Predictions of a model fitted to DFT.

| formula | space group | case | functional | remark | result |
|---|---|---|---|---|---|
| monoclinic AlZn6Ca12 | P21/c, monoclinic | - | ML-DFT-r2SCAN | - | imaginary part of the interband dielectric function at 5 eV 3.35 |
| (BrO2)ClO4 | Imm2 | - | ML-r²SCAN+rVV10 | - | hole DOS mass m_dh 10.0 m0 |
| triclinic Hf3NiCa4O12 | P-1, triclinic | - | ML-DFT-r2SCAN | - | average sound velocity 4.26 km/s |
| SrSc3Al | I4mm | - | ML-DFT-r2SCAN | - | free-carrier plasma energy without interband screening 1.81 eV |
| Sn6PMn3Se2 | C2/m | - | ML-r²SCAN+rVV10 | - | Im(ε) at 633 nm 22.7 |
| Sc3TiNi2 | P4/mmm | - | ML-DFT-r2SCAN | - | ratio of absorption cross-section to particle volume for a small sphere suspended in water at wavelengths of 400 to 700 nm 19.8 μm²/μm³ |
| face-centered cubic Pd(111) on an α-Ti3AlC2(0001) substrate | - | - | ML-r²SCAN+rVV10 | - | contact potential difference (CPD) 0.51 eV |
| Si8B3As3C8 | Cmc21 | - | ML-DFT-r2SCAN | - | E-modulus 351 GPa |
| TlSrPO4 | P21 | - | ML-DFT-r2SCAN | - | combined IR intensity of all vibrational modes 4172 km/mol |
| orthorhombic FeAl3Si2(110) on a Ga4C3(0001) [R-3m] substrate | - | - | ML-r²SCAN+rVV10 | - | interface dipole barrier 0.76 eV |
| hexagonal IrCo2Re | P6/mmm, hexagonal | - | ML-DFT-r2SCAN | - | ρ_calc 16.3 g/cc |
| orthorhombic Ti13Sc7GeB28 | Pbam, orthorhombic | - | ML-DFT-r2SCAN | - | bulk modulus B 205 GPa |
| monoclinic InAl4Hf9B2N19 | P2/c, monoclinic | - | ML-DFT-r2SCAN | - | hole DOS mass m_dh 2.08 m0 |
| monoclinic Li9Fe6VP8O32 | Pm, monoclinic | at a temperature of 300 K | ML-r²SCAN+U | - | 100 × τ_4ph⁻¹/τ_total⁻¹ for heat-carrying modes 8.5 |
| HfSn–diamond(110) interface | - | - | ML-r²SCAN with HSE06 band edges | this method failed a lab check | E_F − E_v at the interface 1.15 eV |
| Sr3Ir2Al9 | Immm | - | ML-DFT-r2SCAN | - | ω_p,min 2.34 eV |